Estimates for ideal, clean interfaces

* Pm-3m HoTl(100) on F-43m ErAuSn(110): ML-predicted r2SCAN+rVV10 (remark: this method failed a lab check: work of separation) ideal work of separation (W_sep) 2.46 J/m²